ML-r2SCAN gives BiAg2O4 (P2/m, monoclinic) an energy of cohesion of 3.3 eV atom⁻¹. ML-r2SCAN gives Ga3Ta2Yb (P6/mmm, hexagonal) a volume of 18 A^3/atom.